All results below come from a machine-learned surrogate that estimates what the named method would give; none is a calculation or measurement. Some random noise has been added.

This section concerns a film of Fe(110) on PdCoO2(01-12) (delafossite structure) with 12.8 atoms/nm² of C at the interface (remark: not checked against measurements), whose work of separation (relaxed separated slabs minus the joined interface, per unit area, with the impurity on its preferred side) in ML-r2SCAN is 1.4 J/m².
Based on ML-r2SCAN, the relaxed adhesion energy (work per area to split the interface, minimized over which surface keeps the impurity) for the Be(0001)/B-ended TaB2(0001) (aluminium diboride structure) junction incorporating a sheet density of 8.7e14 Cl atoms per cm² (remark: not checked against measurements) is estimated at 0.20 J/m².
Modelling a film of In(101) on RhSi(110) (FeSi structure) with O at a coverage of 1.20 ML at the interface (remark: not checked against measurements) with ML-r2SCAN, one finds that the relaxed work of adhesion is about 2.16 J/m².
Going by ML-r2SCAN, the work of separation after relaxation for TaSi2(10-11) (C40 structure) covered first with 1.3e15 atoms/cm² of N and then with Pb(001) (remark: not checked against measurements) should be about 0.1 J/m2.
As for an interface holding a sheet density of 5.1e14 H atoms per cm² between Ni(001) and Ga2O3(010) (β-gallia structure) (remark: this method failed a lab check: a work of adhesion's change between two substrates), the relaxed interfacial work of separation with ML-r2SCAN+rVV10 comes out at 2.0 J/m².
The ML-r2SCAN prediction for the film-substrate work of separation (including relaxation, with the impurity remaining on the surface where it is more stable) of Sn(100) on FeB-type HfSi(210) with 4.7e14 atoms/cm² of N between them (remark: not checked against measurements) is 0.86 J/m².
